Calculated results with some random noise added

GaAs (gallium arsenide), In-Cu pair (In_Ga–Cu_Ga) | approximate HSE06 | pairing energy for neutral pair from neutral constituents (positive means attraction) 0.31 eV